| Formula | Space group | Case | Method | Remark | Result |
|---|---|---|---|---|---|
| MgCdSe2 | Pna21 | Al on Mg's site | ML-r²SCAN+rVV10 with HSE06 band edges | further charges may be stable | (+/0) defect level above the top of the valence band 2.62 eV |
| tetragonal CrHfNbO6 | #102 | - | ML-HSE06 hybrid DFT | - | estimated band gap 3.70 eV |
| orthorhombic CsMnIrH6 | #19 | - | ML-r2SCAN meta-GGA | - | formation energy from the elements -0.28 eV atom⁻¹ |
| amorphous Be0.8Al0.2O1.1 on a 3C-SiC substrate | - | - | ML-r²SCAN with hybrid band edges | a learned potential made the glass; this method failed a lab check | electron barrier from the semiconductor into the insulator 3.58 eV |
| TaAs(101)/CaGa4O7(110) interface, coincidence cell 2 | - | - | ML-r²SCAN+rVV10 with HSE06 band edges | this method failed a lab check | electron injection barrier 0.64 eV |
| a-Si-B-K-O (cation ratio Si:B:K = 48:30:22) | - | - | ML-r²SCAN+rVV10 | a learned potential made the glass | formation energy per atom (E_form) -2.75 eV atom⁻¹ |
| SiO2/HfO2 (amorphous, oxide dipole layer with Ce/Nb = 50/50) | - | - | ML-r2SCAN meta-GGA | a learned potential made the glass; this method failed a lab check; the HfO2 is largely crystalline | ΔVth -0.437 V |
| tetragonal RhSnSbO6 | #102 | - | ML-r2SCAN meta-GGA | without LO-TO splitting | top zone-centre optical mode 773 cm^-1 |
| Pb16Te7 | I-43m | - | ML-r²SCAN, quasi-harmonic to first order | - | r2SCAN-calculated average linear thermal expansivity at room temperature 17.9 ppm/°C |
| tetragonal LaSc2Ga2 | #139 | - | ML-r2SCAN meta-GGA | - | estimated band gap 0.00 eV |
| CaNiGa2 | Cmcm | - | ML-r2SCAN meta-GGA | - | intrinsic resistivity at 300 K 17.3 μΩ·cm |
| rhombohedral Ti7OsFe16Si8 | #160 | - | ML-r2SCAN meta-GGA | - | rigidity modulus 167 GPa |
| amorphous Co55Al31Sr14 oxynitride with 39% N | - | - | an ML model of a learned potential | - | density ρ 3.92 g/cm^3 |
| Al0.1875Ga0.8125As0.75P0.25/AlAs0.875P0.125 interface, strained to Ge (110) | - | - | ML-HSE06+SOC | this method failed a lab check | electron barrier from the first layer into the second layer -0.16 eV |
| orthorhombic Nb2Ni3Se8 | #55 | point defect Ni_Nb | ML-r²SCAN with HSE06 band edges | further charges may be stable | (+/0) defect level above the top of the valence band 0.35 eV |
| P63/mmc K3Sb(0001) on P63/mmc LiO(11-20) | - | - | ML-r²SCAN+rVV10 with HSE06 band edges | - | hole barrier from the film into the substrate 2.75 eV |
| hexagonal DyMgInMo3Rh3 | #189 | - | ML-r2SCAN meta-GGA | - | ωp 3.08 eV |
| orthorhombic LiBiS2 | #43 | - | ML-r²SCAN+rVV10 | - | estimated band gap 1.16 eV |
| trigonal Li14Mn2S9 | #147 | (2 -1 0) facet | ML-r2SCAN meta-GGA | - | ionization energy 4.20 eV |
| AlVO4 | C2 | - | ML-DD-r²SCANH with spin-orbit coupling | - | estimated band gap 7.39 eV |
| LiInO2 | R-3m | (10-11) surface, from the bulk band edges | ML-HSE06 hybrid DFT | - | ionization energy 6.98 eV |
| LiSbB2O6 | Cc | - | ML-r2SCAN meta-GGA | without LO-TO splitting | top zone-centre optical mode 1454 cm^-1 |
| SrZr0.75Hf0.25O3/LaScO3 interface, strained to SrZr0.75Hf0.25O3 (001) | - | - | an ML model of a dielectric-dependent hybrid+SOC | this method failed a lab check | electron barrier from the first layer into the second layer 0.62 eV |
| monoclinic ScTiWN4 | #14 | neutral point defect V_N, nitrogen chemical potential at its upper limit | ML-r2SCAN meta-GGA | - | E_f 1.90 eV |
| R-3m Ba3V2O8(0001) on P63/mmc CuAlO2(11-20) | - | - | ML-r²SCAN+rVV10 with HSE06 band edges | - | hole barrier from the film into the substrate -2.66 eV |
| orthorhombic Sr2ZnS3 | #62 | (2 1 0) facet | ML-r2SCAN meta-GGA | - | ionization energy 4.79 eV |
| tetragonal Cd3MoN4 | #121 | (1 0 2) facet | ML-r2SCAN meta-GGA | - | surface formation energy 1.12 J m-2 |
| orthorhombic NaSr4SiS4 | #50 | - | ML-HSE06 hybrid DFT | - | estimated band gap 1.49 eV |
| β-In0.5Ga1.5O3/β-Al0.75In0.25GaO3 interface, strained to β-Al0.75In0.5Ga0.75O3 (010) | - | - | an ML model of a dielectric-dependent hybrid+SOC | this method failed a lab check | electron barrier from the first layer into the second layer 0.93 eV |
| Au2ZrIn | Fm-3m | neutral In vacancy, In-rich | ML-r2SCAN meta-GGA | - | E_f 0.83 eV |
| Na2SbAsSe4 | C2 | neutral As vacancy, As-rich | ML-r²SCAN+rVV10 | - | E_f 1.66 eV |
| rhombohedral Mg8Ti2Mn2W6N11 | #160 | (10-17) facet | ML-r2SCAN meta-GGA | - | surface formation energy 1.98 J m-2 |